- LiCa4Fe3Ir8 (space group Pm-3m, cubic): ML-r²SCAN maximum atomic magnetic moment μ_max 3.32 Bohr magnetons
- CaPbO2 (space group Pmmn): ML-r²SCAN+rVV10 Young modulus 62 GPa
- K3LaIn2S6 (space group C2/m, monoclinic): ML-r²SCAN+rVV10 energy separation between the two highest valence bands 0.004 eV
- AlV3O9 (space group C2/c), Tb on V's site, in the growth that favours it most: ML-r²SCAN with HSE06 band edges (remark: further charges may be stable) ΔEf(q = +2) with the Fermi energy at the VBM 1.68 eV
- SrRuIrPd2 (space group I-4m2, tetragonal): ML-r²SCAN Poisson's ratio 0.336
- WMo3Se4S4 (space group P-6m2), at 300 K: ML-r²SCAN+rVV10 volumetric specific heat at constant volume 1.90 MJ/(m³ K)
- Y3Ta2SO9 (space group P-3m1, trigonal): ML-r²SCAN+U B 143 GPa
- La6SrZn5 (space group Immm, orthorhombic): ML-r²SCAN Q_LSP (−ε′/ε″) at 633 nm 0.36